Calculated results with some random noise added

α-quartz SiO$_{2}$ (P3$_{2}$21, no. 154), interstitial Na ($\mathrm{Na_{i}}$) diffusion, singly positive by approximate r²SCAN -> migration barrier E$_{m}$ in the [0 0 1] direction 0.67 eV
bulk 2H-MoS$_{2}$ (P6$_{3}$/mmc, no. 194), interstitial F ($\mathrm{F_{i}}$) diffusion, singly negative by approximate HSE (remark: r2SCAN's barrier changed by -0.11 eV from the smaller supercell to the larger, so it may not be converged in the cell's size) -> barrier to migration along the (0 0 1) plane 1.19 eV
c-BAs, As–C complex ($\mathrm{As_{B}}$–$\mathrm{C_{As}}$) by approximate HSE (remark: As_B–C_As(0) can rearrange into a lower defect; As_B–C_As can rearrange into a lower defect) -> E$_{bind}$ (energy released on pairing) for $\mathrm{As_{B}}^{+1}$ + $\mathrm{C_{As}}^{-1}$ -> ($\mathrm{As_{B}}$–$\mathrm{C_{As}}$)$^{0}$ 1.65 eV
diamond cubic Si, Au–Bi complex ($\mathrm{Au_{Si}}$–$\mathrm{Bi_{Si}}$) by approximate HSE -> (0/-1) defect level below the bottom of the conduction band 0.31 eV